Estimates for ideal, clean interfaces

| Crystal | Theory | Work of separation (WoS) [J m-2] |
|---|---|---|
| Co2Al9(001) grown on TiC(100) | ML-r²SCAN+rVV10 | 2.9 |